Values estimated by a neural network for materials that may not exist (not calculations)

Calculations on a GaIr3La4(100) slab (space group Pmm2, orthorhombic) with ML-RPBE yield an adsorption energy of H by RPBE of -0.67 eV.
With ML-r2SCAN, we obtain for HfC/CdTe (001) an interface energy of 1.01 J/m².
With ML-r2SCAN, we obtain for the (010) surface of CaP3 (space group P-1) a work function of 3.71 eV.
With ML-r²SCAN+rVV10, we obtain for Fd-3m LuIr2(100) on P42/mnm MnF2(100) (remark: this method failed a lab check) a work of separation of 1.94 J/m².
Calculations on a SnCd3Zn8Te12(111) slab (space group P1, triclinic) with ML-r²SCAN+rVV10 yield a surface energy of 0.41 J/m².
Calculations on the Li3PO4 (010)/In (101) interface with ML-r²SCAN+rVV10 (remark: this method failed a lab check) yield a work of separation of 0.36 J/m².
Calculations on the Fm-3m CaO (100)/F-43m BeSe (110) heterojunction with ML-r²SCAN+rVV10 with HSE06 band edges yield a valence offset (film less substrate) of 1.04 eV.
Calculations on a Sn3FeY3(20-3) slab (space group C2/m, monoclinic) with ML-r2SCAN yield a work function of 3.41 eV.
Calculations on glassy As54Se46 with ML-r²SCAN+D3 (remark: a learned potential made the glass) yield a formation energy of 0.02 eV/atom.
Calculations on P63/mmc Ta2GaC(0001) on Fm-3m PbSe(100) with ML-r²SCAN+rVV10 with HSE06 band edges (remark: this method failed a lab check) yield an electron barrier of 0.00 eV.
Calculations on NaNbO3 (space group R3m) with ML-r2SCAN yield a mean lattice thermal conductivity with one isotope of each element at 300 K by the Boltzmann equation in r2SCAN of 4.3 W/(m K).
Calculations on IrCaO3 (space group R-3c, rhombohedral) with ML-r²SCAN, from the Fermi surface yield a mean plasma frequency of 2.30 eV.